{"formula": "Ba4Li2ThGeP6", "sg": "P-3m1, trigonal", "case": "temperature: 300 K", "xc": "ML-r²SCAN", "isotopically pure lattice thermal conductivity [W/(m K)]": 2.76}
{"formula": "GaN", "sg": "F-43m, cubic", "case": "N-site C (CN)", "xc": "ML-HSE06", "remark": "further charges may be stable", "transition level above valence band (0/-1) [eV]": 0.97}
{"formula": "KInW2P", "sg": "I4mm, tetragonal", "case": "(001) slab", "xc": "ML-PBEsol", "work function [eV]": 1.77}
{"formula": "TmYO3", "sg": "Ama2", "case": "neutral O vacancy, O-rich", "xc": "ML-HSE06+D3", "formation energy [eV]": 6.62}